Estimates for ideal, clean interfaces

C2/m Hf2Te(001) on R-3m LiPb(10-11) by ML-estimated r²SCAN+rVV10 -> interface separation energy 1 J/m2
cubic SrHg(100)/hexagonal cobalt(0001) junction by ML-estimated r²SCAN+rVV10 -> interface separation energy 2.27 J/m2